Formula, Theory, Remark, Electron barrier [eV]
tetragonal Nb5Se4(100) contact on Ruddlesden-Popper Ba2ZrS4(001), ML-r2SCAN+rVV10 with HSE06 band edges, this method failed a lab check, -0.36
hexagonal Mg(0001) contact on cubic GaP(110), ML-r2SCAN+rVV10 with HSE06 band edges, this method failed a lab check, 1.16
fcc Pt(111) contact on orthorhombic Sb2S3(100), ML-r2SCAN+rVV10 with HSE06 band edges, this method failed a lab check, 0.96
Fm-3m ZrC(100) on P4/nmm AgLaOS(001), ML-r2SCAN+rVV10 with HSE06 band edges, this method failed a lab check, 1.66
cubic FeNi3(100) contact on Ruddlesden-Popper Ca3Ti2O7(100), ML-r2SCAN+rVV10 with HSE06 band edges, this method failed a lab check, 0.47
Pm-3m TiRe(110) on Pm-3m Sr3BiN(100), ML-r2SCAN+rVV10 with HSE06 band edges, this method failed a lab check, 0.30
body-centered tetragonal In(101) contact on scheelite-type HfGeO4(001), ML-r2SCAN+rVV10 with HSE06 band edges, this method failed a lab check, 1.24
orthorhombic YSi(001) contact on monoclinic LuNbO4(010), ML-r2SCAN+rVV10 with HSE06 band edges, this method failed a lab check, 0.45
fcc Al(110) contact on PuBr3-type DyCl3(010), ML-r2SCAN+rVV10 with HSE06 band edges, this method failed a lab check; 4f levels left out, 0.31
cubic SrPd2(111) contact on cubic Rb2SnCl6(111), ML-r2SCAN+rVV10 with HSE06 band edges, this method failed a lab check, -0.06
hexagonal Sr(0001) contact on c-BN(110), ML-r2SCAN+rVV10 with HSE06 band edges, this method failed a lab check, 2.07
P63/mmc Cr2AlC(0001) on Pm-3m SrTiO3(100), ML-r2SCAN+rVV10 with HSE06 band edges, this method failed a lab check, 0.27
"P63/mmc Mg(10-11) on I4/mmm XeF2(101), fit 2", ML-r2SCAN+rVV10 with HSE06 band edges, this method failed a lab check, 0.59
"monoclinic ZrTe3(001) contact on spinel Mg2GeO4(110), coincidence cell 2", ML-r2SCAN+rVV10 with HSE06 band edges, this method failed a lab check, 1.86
hexagonal Re(0001) contact on hexagonal SrAgP(0001), ML-r2SCAN+rVV10 with HSE06 band edges, this method failed a lab check, 1.00
orthorhombic Cu3Ge(100) contact on MnAl2(001) (Fddd), ML-r2SCAN+rVV10 with HSE06 band edges, this method failed a lab check, 0.78
hexagonal Ti2AlC(0001) contact on half-Heusler YNiSb(110), ML-r2SCAN+rVV10 with HSE06 band edges, this method failed a lab check, 0.10
"hexagonal NbN(10-10) contact on tetragonal Cu2ZnSnSe4(001), coincidence cell 3", ML-r2SCAN+rVV10 with HSE06 band edges, this method failed a lab check, 0.39
"Im-3m K(110) on Fm-3m ZnTe(100), fit 2", ML-r2SCAN+rVV10 with HSE06 band edges, this method failed a lab check, -0.24
"C15 YNi2(111) contact on tetragonal BiOCl(001), coincidence cell 2", ML-r2SCAN+rVV10 with HSE06 band edges, this method failed a lab check, -0.11
cubic LuRh2(110) contact on tetragonal Ba3SiO5(001), ML-r2SCAN+rVV10 with HSE06 band edges, this method failed a lab check, 2.22
cubic ScPd3(100) contact on cubic CoAl2O4(110), ML-r2SCAN+rVV10 with HSE06 band edges, this method failed a lab check, 2.83
δ-NbN(100) contact on cubic ZnGa2O4(111), ML-r2SCAN+rVV10 with HSE06 band edges, this method failed a lab check, 0.45
P42/mnm RuO2(101) on C2/c ZnSiO3(100), ML-r2SCAN+rVV10 with HSE06 band edges, this method failed a lab check, 2.72